Estimates for ideal, clean interfaces

ML-predicted r2SCAN+rVV10 predicts that Au (110) [Fm-3m] deposited on As2Te3 (100) [C2/m] (remark: this method failed a lab check: work of separation) has an ideal work of separation (W_sep) of 0.85 J/m2.

ML-predicted r2SCAN+rVV10 predicts that Ti3InN (100) [Pm-3m] deposited on TiRu (100) [Pm-3m] has an ideal work of separation (W_sep) of 5.9 J/m2.

ML-predicted r2SCAN+rVV10 predicts that W (111) [Pm-3n] deposited on Cu (110) [Fm-3m] has an ideal work of separation (W_sep) of 4.79 J/m2.

ML-predicted r2SCAN+rVV10 predicts that YPt3 (110) [Pm-3m] deposited on BiOBr (001) [P4/nmm] (remark: this method failed a lab check: work of separation) has an ideal work of separation (W_sep) of 0.86 J/m2.